# Values estimated by a neural network for possibly hypothetical materials

Formula, Theory, Unrelaxed work of adhesion [J/m^2]
ZrSiTe/1L-ZrS2 contact, ML-r2SCAN+rVV10, 0.26